Estimates, from a fitted model

Columns: ML-estimated zero-frequency dielectric constant; ML-estimated band gap [electron volts]; ML-estimated linear thermal expansion coefficient [10⁻⁶ K⁻¹]; ML-estimated Debye temperature [kelvin]; ML-estimated volume per atom [Å³]
H<sub>2</sub>MoO<sub>4</sub> 8.0 3.92 27 320 11.37
Ca<sub>0.88</sub>Fe<sub>0.12</sub>O 12.8 3.49 12 590 13.73
Yb<sub>2</sub>MnFeO<sub>6</sub> 21.7 1.53 10 430 11.29
Zn3BAs3 14.0 1.26 10 300 19.17
CaTa4Cu2O13 46.1 2.35 6.6 480 11.40
(NK<sub>4</sub>)<sub>2</sub>Cr<sub>2</sub>O<sub>7</sub> 7.9 1.96 26 280 18.94
Ba4Er6Se13 14.1 2.26 12 220 28.9
Sr2CuSi2S7 9.0 3.09 12 310 22.7
MgGeP<sub>2</sub> (magnesium germanium phosphide) 10.8 2.08 4.3 400 21.9
PbZr<sub>0.48</sub>Ti<sub>0.52</sub>O<sub>3</sub> 328 3.55 6.6 300 13.53
Ca<sub>2</sub>F<sub>7</sub>Na<sub>3</sub> 6.7 10.80 25 460 13.62
SrBa<sub>3</sub>Ca<sub>2</sub>Si<sub>4</sub>O<sub>14</sub> 10.4 6.36 12 430 14.76
Gd<sub>12</sub>GeO<sub>20</sub> 16.3 5.59 9 390 14.74
Zn2Si 20.3 0.90 14 410 17.36
K2Cu3O(SeO4)3 7.6 2.60 18 290 14.26
La<sub>0.1</sub>Y<sub>0.9</sub>PO<sub>4</sub> 8.6 8.34 6.1 540 12.16
CuH6C2O6 (P21/c) 4.54 3.57 22 360 9.34
SrLuO2I (Cmcm) 12.6 4.87 16 230 20.9
KRbSi<sub>2</sub>O<sub>5</sub> 5.9 6.72 16 390 16.14
CsCa<sub>3</sub>F<sub>7</sub> 7.2 10.57 22 360 16.74
Pr<sub>2</sub>MgMnO<sub>6</sub> 20.5 2.31 10 480 11.58
YbGa3(BO3)4 11.1 3.58 6.4 590 9.42
La<sub>2</sub>MnNiS<sub>6</sub> 22.2 0.79 15 290 20.1
RbClO<sub>2</sub> 5.5 3.34 39 190 19.89